1. interface of Sr₀.₅Pb₀.₅Hf₀.₅Sn₀.₅O₃ with CaHfO₃ on AgNbO₃(001): an ML model of a dielectric-dependent hybrid+SOC (remark: this method failed a lab check) electron barrier from the first layer into the second 1.64 eV
2. interface of β-Ga₁.₇₅In₀.₂₅O₃ with β-Al₁.₂₅In₀.₂₅Ga₀.₅O₃ on β-Ga₂O₃(−201): an ML model of a dielectric-dependent hybrid+SOC (remark: this method failed a lab check) electron barrier from the first layer into the second 0.80 eV
3. Ba0.5Pb0.5ZrO3/Ba0.5Pb0.5HfO3 on KTaO3(001): an ML model of a dielectric-dependent hybrid+SOC (remark: this method failed a lab check) electron barrier from the first layer into the second -0.29 eV
4. BiAl0.75Sc0.25O3/AgSbO3 on Ba0.5Ca0.5TiO3(001): an ML model of a dielectric-dependent hybrid+SOC (remark: this method failed a lab check) electron barrier from the first layer into the second -2.13 eV
5. interface of β-In₀.₅Al₀.₅GaO₃ with β-Ga₀.₅Al₁.₅O₃ on β-In₀.₂₅Ga₁.₇₅O₃(010): an ML model of a dielectric-dependent hybrid+SOC (remark: this method failed a lab check) electron barrier from the first layer into the second 1.43 eV
6. NaTaO3/LaScO3 on KTa0.5Sb0.5O3(001): an ML model of a dielectric-dependent hybrid+SOC (remark: this method failed a lab check) electron barrier from the first layer into the second 2.19 eV
7. Y0.5Bi0.5ScO3/CaHfO3 on SrTiO3(001): an ML model of a dielectric-dependent hybrid+SOC (remark: this method failed a lab check) electron barrier from the first layer into the second 1.17 eV
8. interface of β-AlGa₀.₅In₀.₅O₃ with β-In₀.₅Al₁.₅O₃ on β-Ga₂O₃(001): an ML model of a dielectric-dependent hybrid+SOC (remark: this method failed a lab check) electron barrier from the first layer into the second 0.69 eV
9. interface of KTaO₃ with Ca₀.₅Ba₀.₅HfO₃ on KNbO₃(001): an ML model of a dielectric-dependent hybrid+SOC (remark: this method failed a lab check) electron barrier from the first layer into the second 2.06 eV
10. interface of SrTiO₃ with BaSnTe₃ on SrTiO₃(001): an ML model of a dielectric-dependent hybrid+SOC (remark: this method failed a lab check) electron barrier from the first layer into the second -0.33 eV
11. PbTiO3/Y0.5Bi0.5Al0.25Sc0.75O3 on BaTiO3(001): an ML model of a dielectric-dependent hybrid+SOC (remark: this method failed a lab check) electron barrier from the first layer into the second 1.58 eV
12. interface of Ag₀.₅K₀.₅NbO₃ with Ag₀.₅K₀.₅TaO₃ on Ba₀.₅Pb₀.₅TiO₃(001): an ML model of a dielectric-dependent hybrid+SOC (remark: this method failed a lab check) electron barrier from the first layer into the second 0.67 eV
13. interface of BiInO₃ with LaScO₃ on SrTiO₃(001): an ML model of a dielectric-dependent hybrid+SOC (remark: this method failed a lab check) electron barrier from the first layer into the second 1.83 eV
14. interface of PbTiO₃ with Sr₀.₅Pb₀.₅Hf₀.₅Ti₀.₅O₃ on SrZr₀.₇₅Sn₀.₂₅O₃(001): an ML model of a dielectric-dependent hybrid+SOC (remark: this method failed a lab check) electron barrier from the first layer into the second 0.92 eV
15. interface of NaNbO₃ with Pb₀.₅Ba₀.₅HfO₃ on Sr₀.₅Pb₀.₅Zr₀.₇₅Sn₀.₂₅O₃(001): an ML model of a dielectric-dependent hybrid+SOC (remark: this method failed a lab check) electron barrier from the first layer into the second 1.53 eV
16. interface of Bi₀.₅La₀.₅LuO₃ with SrSn₀.₇₅Zr₀.₂₅O₃ on SrTiO₃(001): an ML model of a dielectric-dependent hybrid+SOC (remark: this method failed a lab check) electron barrier from the first layer into the second 0.11 eV